crystal  space group  functional  result
Fe3Ni4Pt4  P3m1  ML-DFT (r2SCAN)  plasma frequency 5.39 eV
Cu5Al  #12  ML-DFT (r2SCAN)  plasma frequency 8.58 eV
Sr5PdAg4  #123  ML-DFT (r2SCAN)  plasma frequency 4.88 eV
Ta2NbPd3  #51  ML-DFT (r2SCAN)  plasma frequency 4.97 eV
Ca5RhGe2  Pmmm  ML-DFT (r2SCAN)  plasma frequency 2.06 eV
BaTa10AgO16  #139  ML-r²SCAN, from the Fermi surface  mean plasma frequency 2.13 eV
La5Sr2  #166  ML-DFT (r2SCAN)  plasma frequency 2.17 eV
WCrFeAl  #216  ML-DFT (r2SCAN)  plasma frequency 2.72 eV
CaMgHf3C2O3  R3m  ML-DFT (r2SCAN)  plasma frequency 3.90 eV
Sc2Mn3  Cmce  ML-DFT (r2SCAN)  plasma frequency 1.77 eV
Sc2GeS  #63  ML-DFT (r2SCAN)  plasma energy in r2SCAN 3.17 eV
Ba2Mg3Pt  #166  ML-DFT (r2SCAN)  plasma frequency 3.43 eV
Sc3Fe2H9Ir  #160  ML-DFT (r2SCAN)  plasma frequency 1.74 eV
Ca2NiZnAs2  #187  ML-DFT (r2SCAN)  plasma frequency 2.00 eV
Nb12Ge3As  #20  ML-DFT (r2SCAN)  plasma frequency 2.80 eV
SrCaPd  #62  ML-DFT (r2SCAN)  plasma frequency 2.64 eV
Zn2SiIr  #123  ML-DFT (r2SCAN)  plasma frequency 6.51 eV
Nb4NO  #1  ML-DFT (r2SCAN)  plasma frequency 2.72 eV
Ca3La9TlIn3Bi8  #217  ML-r²SCAN+rVV10  plasma frequency 1.24 eV
Sc3O12Zr  P4/mmm  ML-DFT (r2SCAN)  plasma frequency 1.76 eV
Ca5La5Zn12Cr8  #71  ML-DFT (r2SCAN)  plasma frequency 1.82 eV
Sc9Hg4Ge2Te3  P4mm  ML-DFT (r2SCAN)  plasma frequency 2.34 eV
Dy3V6Cu3Si6Ni3Ru2  #119  ML-DFT (r2SCAN)  plasma frequency 1.59 eV
Nb3Ge8Mo  #156  ML-DFT (r2SCAN)  plasma frequency 2.67 eV
Nb3TiRu  #71  ML-DFT (r2SCAN)  plasma frequency 4.94 eV
Mg9Zn4Ir3Pt8  #65  ML-DFT (r2SCAN)  plasma frequency 4.65 eV
Ca2Mn4AlZnSnGe4  #107  ML-DFT (r2SCAN)  plasma frequency 2.34 eV
Y3Rh8Pt  R-3m  ML-DFT (r2SCAN)  plasma frequency 3.81 eV
Mg12Zr4Nb3Si3Rh2  P1  ML-DFT (r2SCAN)  plasma frequency 2.12 eV
LaPd2Pb  #51  ML-DFT (r2SCAN)  plasma frequency 3.78 eV
CaSc2MgZn4  R-3m  ML-DFT (r2SCAN)  plasma frequency 4.21 eV
Ba2Pt3Cu2  #65  ML-DFT (r2SCAN)  plasma frequency 3.00 eV